Machine-learning estimates, not calculations

{"compound": "NbSi2(10-10) (P6_222)/KMgF3(110) (Pm-3m) junction", "method": "ML-estimated r2SCAN+rVV10", "remark": "this method failed a lab check: work of separation", "work of separation [J/m²]": 0.82}
{"compound": "C(100) (Fd-3m)/LiZnN(110) (F-43m) junction", "method": "ML-estimated r2SCAN+rVV10", "work of separation [J/m²]": 2.54}
{"compound": "P6/mmm YSi2(10-11) on Pnma Cs2S(100)", "method": "ML-estimated r2SCAN+rVV10", "remark": "this method failed a lab check: work of separation", "work of separation [J/m²]": 0.36}
{"compound": "CoAl(110) (Pm-3m)/Ag2F(10-10) (P-3m1) junction", "method": "ML-estimated r2SCAN+rVV10", "work of separation [J/m²]": 2.16}
{"compound": "Fe3Si(100) (Fm-3m)/CaS(100) (Fm-3m) junction", "method": "ML-estimated r2SCAN+rVV10", "remark": "this method failed a lab check: work of separation", "work of separation [J/m²]": 1.19}
{"compound": "Cmcm LaRh(010) on Cmc21 SrBi2Ta2O9(100)", "method": "ML-estimated r2SCAN+rVV10", "remark": "this method failed a lab check: work of separation", "work of separation [J/m²]": 2.22}
{"compound": "ZrRu(110) (Pm-3m)/WSi2(110) (I4/mmm) junction", "method": "ML-estimated r2SCAN+rVV10", "work of separation [J/m²]": 4.21}
{"compound": "Y2GeO5(20-1) (C2/c)/ZnF2(100) (P4_2/mnm) junction", "method": "ML-estimated r2SCAN+rVV10", "work of separation [J/m²]": 1.29}